Q: What does ML-r2SCAN meta-GGA give for amorphous Al0.6Si0.4OxNy (N/(N+O) = 0.2) (remark: a learned potential made the glass)?
A: The formation energy per atom is -2.60 eV per atom.

Q: What does ML-r2SCAN meta-GGA give for tetragonal CaZn4O5 (space group I-4m2, No. 119)?
A: The lattice contribution to the thermal conductivity at 300 K (directional average, single isotope per element, r2SCAN + BTE) is 15.5 W m-1 K-1.

Task: estimate the ML-r2SCAN meta-GGA result for 36.1B2O3-32.4Al2O3-16.7In2O3-14.8SiO2 glass (mol%) (remark: a learned potential made the glass).
Answer: zero-frequency dielectric constant 7.38

Task: estimate the ML-r²SCAN+rVV10 result for InSe(0001) (P-6m2) grown on Si(110) (Fd-3m), lattice match 2 (remark: this method failed a lab check).
Answer: separation work 0.52 J m⁻²

Q: What does ML-r²SCAN+rVV10 give for Na3LiPa2S6 (space group C2/m)?
A: The estimated band gap is 0.57 eV.

Task: estimate the ML model of the study of adsorption in HSE06+D4 (starting from r²SCAN's structures) result for the (101) surface of SnSiO4 (space group P-421m).
Answer: HSE06-D4 adsorption energy of OH 1.45 eV

Task: estimate the ML-r²SCAN+rVV10 with HSE06 band edges result for LaSeF(10-12) (P6_3/mmc) contacted by Mg(0001) (P6_3/mmc), lattice match 2 (remark: this method failed a lab check).
Answer: barrier height ΦBn -0.01 eV

Task: estimate the ML model of a dielectric-dependent hybrid with spin–orbit coupling result for β-Al0.75In0.25GaO3/β-Al1.5Ga0.5O3 on β-Al1.25In0.5Ga0.25O3(010) (remark: this method failed a lab check).
Answer: band offset CBM(β-Al1.5Ga0.5O3) − CBM(β-Al0.75In0.25GaO3) 0.93 eV

Q: What does ML-r²SCAN+U give for Mo2O2(NbO3) (space group C2/c)?
A: The estimated band gap is 1.01 eV.

Task: estimate the ML-r2SCAN meta-GGA result for trigonal ZrTi2Rh3 (space group P-3m1, No. 164).
Answer: E_form -0.77 eV per atom

Task: estimate the ML-HSE06 hybrid DFT result for amorphous As32Ga17Se51 (remark: a learned potential made the glass).
Answer: estimated band gap excluding tail states 2.06 eV

Task: estimate the ML model of a dielectric-dependent hybrid with spin–orbit coupling result for the Ba0.5Pb0.5SnO3/Ba0.5Pb0.5HfO3 interface on SrZr0.75Ti0.25O3(001) (remark: this method failed a lab check).
Answer: band offset VBM(Ba0.5Pb0.5SnO3) − VBM(Ba0.5Pb0.5HfO3) -0.54 eV

Task: estimate the ML-HSE06 hybrid DFT result for orthorhombic Sc6Ti4Mn2Cr3S20 (space group Pmc2_1, No. 26).
Answer: estimated band gap 1.11 eV

Q: What does ML-r²SCAN+rVV10 with HSE06 band edges give for Sb(0001)/SrMoO4(112)?
A: The barrier height ΦBn is 1.27 eV.

Q: What does ML-r2SCAN meta-GGA give for WSb2 (space group C2/m)?
A: The intrinsic resistivity at 300 K is 76 uOhm cm.

Task: estimate the ML-HSE06 hybrid DFT result for Si0.95Sc0.05O1.27N0.47 glass (remark: a learned potential made the glass).
Answer: estimated electronic gap counting tail states 4.48 eV